These calculated values have been blurred a little, so none is exact

La on Al's site next to a vacancy of O in alpha-Al2O3 (space group R-3c) was studied in approximate HSE06, where its complex binding energy for total charge -2 equals 2.07 eV. Within approximate HSE06, Ni interstitial with charge 0 in YF3 (space group Pnma) (orthorhombic) is found to have a long-range migration barrier (along [0 1 0]) of 0.5 eV. Interstitial La diffusion in SiC (space group P63mc) (4H, charge +3) was studied in approximate HSE06, where its migration enthalpy (within the (0 0 1) plane) equals 2.51 eV. Sn(i) [+2] in ZnO (space group P63mc) (wurtzite) was studied in approximate r2SCAN, where its diffusion barrier (within the (0 0 1) plane) equals 1.25 eV. Zn on Ga's site next to a vacancy of P in 3C-GaP was studied in approximate HSE06 (remark: v_P can rearrange into a lower defect), where its energy released by the reaction Zn_Ga(-1) + v_P(+3) → Zn_Ga–v_P(+2) equals 1.71 eV. A nearest-neighbor pair of titanium on the aluminum site and carbon in place of one nitrogen atom in wurtzite AlN (space group P63mc) was studied in approximate HSE06, where its binding energy for all-neutral constituents equals 3.4 eV. Within approximate HSE06, the La_Ca-Y_Ca complex in CaF2 (space group Fm-3m) is found to have a binding energy at E_F = mid-gap of -0.21 eV. Within approximate HSE06, N substituting for O adjacent to N occupying one O site in ferroelectric orthorhombic HfO2 (remark: N_O–N_O(+4) may not be converged) is found to have a complex binding energy for total charge +4 of 2.62 eV. S(i) in the 0 charge state in zinc-blende BAs was studied in approximate r2SCAN, where its long-range migration barrier (in all three dimensions) equals 0.94 eV. Within approximate HSE06, an O vacancy beside substitutional Ta on the Hf sublattice in Hf0.5Zr0.5O2 in hafnia's polar orthorhombic form, with Hf and Zr in alternate (001) planes is found to have a complex binding energy for total charge +1 of 0.74 eV. Within approximate r2SCAN, substitutional S on the O sublattice diffusing with a O vacancy [+2] in ZrSiO4 (space group I41/amd) (zircon-type) is found to have a long-range migration barrier (in all three dimensions) of 2.76 eV. Within approximate HSE06, a nearest-neighbor pair of S replacing a C atom and B in place of one C atom in C (space group Fd-3m) is found to have a ε(0/-1) referenced to the valence band edge of 5.08 eV. The Te_Si-C_i pair in c-Si was studied in approximate HSE06 (remark: the host may rearrange around Te_Si–C_i(0)), where its E_B (neutral) equals 1.83 eV. Within approximate r2SCAN, H_i in TaC (rock-salt) is found to have a rate-limiting migration barrier (in all three dimensions) of 0.52 eV. The Hf_Ga-V_Ga pair in the -2 charge state in Ga2O3 (β-phase) was studied in approximate HSE06 (remark: r2SCAN's barrier changed by -0.35 eV from the smaller supercell to the larger, so it may not be converged in the cell's size), where its activation energy for migration (along [0 1 0]) equals 2.51 eV. Ta in interstitial configuration carrying total charge +2 in HfSiO4 (space group I41/amd) (zircon-type, unpaired electrons: 1) was studied in approximate HSE06, where its migration enthalpy (along [0 0 1]) equals 0.72 eV. N on the O site in rhombohedral LaAlO3 was studied in approximate HSE06, where its ε(+4/+3) above the valence band maximum equals 0.34 eV. Within approximate HSE06, a complex of Ca in place of one Y atom and Hf replacing an Y atom in cubic Y2O3 (space group Ia-3) is found to have a binding energy (positive if they attract) (Fermi level at mid-gap) of 0.51 eV. Within approximate HSE06, a single Na atom replacing Zn immediately neighbouring a vacant S site in zinc-blende ZnS is found to have a pair binding energy for a Fermi level at the conduction band's bottom of 0.43 eV. Within approximate HSE06, one N atom in place of a host B atom paired with substitutional Al on the B site at nearest-neighbour distance in bulk hexagonal BN is found to have a transition level above valence band (+2/+1) of 0.47 eV. Within approximate HSE06, the interstitial Cl atom with charge -1 in SnO2 (rutile) is found to have an energy barrier for diffusion (excluding formation) (along [0 0 1]) of 0.47 eV. Within approximate HSE06, a complex of B at a site normally held by Si and one P atom in place of a host Si atom at nearest-neighbour separation in β-Si3N4 is found to have a thermodynamic +1/0 level above the valence band of 1.19 eV. Migration of interstitial B in MoS2 (space group P63/mmc) (bulk 2H, charge +1) was studied in approximate HSE06, where its kinetic barrier to long-range diffusion (within the (0 0 1) plane) equals 0.63 eV. Within approximate HSE06, N on O's site next to a vacancy of Sn in α-SnO (space group P4/nmm) is found to have a transition level for -1/-3 relative to the VBM of 0.82 eV. Within approximate HSE06, a nearest-neighbor pair of a V_Mg vacancy and the Mg vacancy in rock-salt MgO is found to have a defect-pair binding energy for v_Mg(-1) + v_Mg(-1) → v_Mg–v_Mg(-2) of 0.78 eV. A Ga atom occupying a Ti site next to a V_O vacancy in rutile TiO2 (space group P42/mnm) was studied in approximate HSE06 (remark: sensitive to the host's soft mode), where its binding energy for Ga_Ti(-1) + v_O(+1) → Ga_Ti–v_O(0) equals 0.17 eV. Within approximate HSE06, the Y-on-La substitution in the first coordination shell of substitutional Al on the La site in hexagonal La2O3 (space group P-3m1) is found to have a position of the 0/-1 level above the VBM of 5.23 eV. Within approximate HSE06, fluorine substituting for oxygen paired with a F_i interstitial in monoclinic ZrO2 (remark: F_O–F_i can rearrange into a lower defect) is found to have a 0/-1 level relative to the VBM of 5.98 eV. Within approximate HSE06, the nearest-neighbour configuration of substitutional C on the As site and N at a site normally held by As in ZB GaAs is found to have a stabilization energy of the pair in C_As(-1) + N_As(0) → C_As–N_As(-1) of -0.09 eV. O_i in bcc Ta was studied in approximate r2SCAN, where its rate-limiting migration barrier (in all three dimensions) equals 0.96 eV. A complex of Hf in place of one Ge atom and a V_O vacancy in quartz-type GeO2 was studied in approximate HSE06, where its binding energy of the +2 complex equals 0.86 eV. A H atom at an interstitial site beside a H atom at an interstitial site in zinc-blende ZnSe was studied in approximate HSE06, where its thermodynamic charge transition level (+2/0) from the valence band equals 0.41 eV.